These calculated values have been blurred a little, so none is exact

## monoclinic hafnium oxide, Mg_Hf–S_O pair
approximate HSE results
binding energy (positive if they attract) (Mg_Hf(-2) + S_O(0) → Mg_Hf–S_O(-2)): 0.97 eV